Estimates, from a fitted model

# ML-estimated thermal expansion coefficient [ppm/K]; ML-estimated highest phonon frequency [cm^-1]
ScS2: 11.2 440
CuSeF6: 24.1 690
RbBi3As3F25: 21.5 730
Y3Se4Cl (Cmcm): 13.6 240
LiTaTlF7: 25.2 700
K2CdSnTe4: 28.7 200
Se0.64S0.36: 31.8 350
Ti2N2S: 9.5 650
Ir0.9Rh0.1: 6.7 210
Ti3(GdS3)4: 14.6 390
Fe0.88Ni0.12: 11.4 310
GeNi3C2: 11.1 740
AlSb0.99N0.01: 4.3 360
SrSb2Si2O8: 9.0 990
Nb2Ni: 9.0 320
CsGaO2: 14.5 730
Ir0.95Co0.05O2: 4.7 780
Ni0.05Rh0.95: 8.8 240
Si0.1Ge0.9F4: 23.1 850
Ga4PtC4: 7.3 950
La4.85Nd0.15Ti5O17.05: 11.0 800
BaGa2GeTe6: 14.1 260
YRhO3: 8.3 640
YbTlW2S8: 12.7 480
Rb3AuO3: 29.1 630
Fe4S3Se: 16.3 370
Er4Sn3O12: 8.7 740
Ca2CuN2: 15.4 860
Mn0.49Co0.51Cr2O4: 6.7 690
Li3CaTb3F14: 13.9 500
Mg0.6Zn1.4GeO4: 2.6 840
MnZn3Mo4O16: 7.0 920